Estimates, from a fitted model

# ML-estimated bulk modulus [GPa]; ML-estimated volume per atom [Å³]; ML-estimated total thermal conductivity [W/(cm K)]; ML-estimated Debye temperature [kelvin]; ML-estimated elastic modulus [GPa]
V2S is 155 13.56 0.071 513 215
VSm is 58 23.0 0.08 190 55
Ca₀.₉₇Ti₀.₅₂Ge₁.₅Se₂O₃ is 54 18.19 0.014 286 62
ordered SnSb₂Pd₃Se₈.₅S₀.₅ is 32.7 24.3 0.008 177 38.7
Cs₁₁Si₁₀ is 13.2 38.8 0.0073 139 16.3
Zn₈Ge₅ is 69 18.10 0.19 307 91
SnMn is 62 18.71 0.08 295 107
RuS1.365O0.585 is 197 13.64 0.11 507 298
AgCrSi₂O₆ is 138 10.98 0.031 539 165
VNO is 119 11.26 0.10 542 156
Mn₂TeO₆ is 166 10.88 0.09 547 211
CrSCl is 20.0 20.0 0.065 296 48.7
P21/c ZnB1.5Au0.5F8 is 23.1 12.42 0.017 260 36.1
MnTa is 204 14.25 0.48 392 298
BaCe₀.₈₃Y₀.₁₇O₂.₉₂₅ is 106 16.86 0.025 371 136
Ga₀.₉₄₉₉Bi₀.₀₅₀₁ is 59 19.69 0.26 239 64
Er2Ge4As6C is 62 21.2 0.032 281 94
Cu₀.₈₉Fe₂.₁₁S₄ is 90 16.38 0.040 349 88
SiH₂ is 8.0 14.55 0.10 290 17.4
rhombohedral Na₂ZnC₂O₆ (#148) is 67 10.67 0.019 453 80
RhFeO₃ is 220 10.18 0.11 498 215
Al₂SrY₂Se₇ is 44.1 25.8 0.0078 240 59
CaCs₂C₂O₆ is 41.3 16.29 0.014 277 50
cubic Ga₆MnDy₂ (#225) is 84 18.38 0.21 317 133